Estimated by a model fitted to DFT

At the surrogate hybrid DFT (HSE06) level, interstitial Cd diffusion in diamond-cubic silicon (No. 227) (q = +2) shows a migration barrier of 0.61 eV.
At the ML-hybrid DFT (HSE06) level, Ag incorporated on the Si sublattice next to Pd incorporated on the Si sublattice in zinc-blende Si0.5Ge0.5 (ordered alloy structure) (remark: shallow levels aren't counted) shows a trap level E_t − E_v (0/-) of 0.42 eV.
At the ML-estimated hybrid DFT (HSE06) level, Fe incorporated on the La sublattice next to Fe incorporated on the La sublattice in rhombohedral lanthanum aluminate (remark: shallow levels aren't counted) shows a trap level E_t − E_v (-/2-) of 2.7 eV.
At the ML-estimated hybrid DFT (HSE06) level, As incorporated on the Hf sublattice next to In incorporated on the Hf sublattice in m-hafnium oxide shows an association energy for Fermi level at the host's own trapped hole's level (positive if bound) of 0.12 eV.
According to ML-estimated hybrid DFT (HSE06), F on O's site next to La on Cu's site in Cu2O (Pn-3m) has an association energy for F_O[-] + La_Cu[2+] ⇌ (F_O-La_Cu)[+] (positive if bound) of 1.97 eV.
According to ML-estimated DFT (r2SCAN), the Br–vacancy pair moving on the P sublattice in zinc-blende gallium phosphide (No. 216) (q = -1) has a migration barrier of 2.86 eV.
At the estimated hybrid DFT (HSE06) level, Cd incorporated on the Al sublattice next to Mg incorporated on the Al sublattice in B3 aluminum arsenide shows an association energy for neutral defects (positive if bound) of -0.04 eV.
According to ML-estimated DFT (r2SCAN), the Cr–vacancy pair moving on the Si sublattice in 4H-silicon carbide (No. 186) (q = +1) has a migration barrier of 4.97 eV.